Machine-learning estimates, not calculations

We ran ML-r2SCAN on interstitial N diffusion in InP (space group F-43m) (zinc-blende, charge -3) and found that its activation energy for migration is 1.6 eV.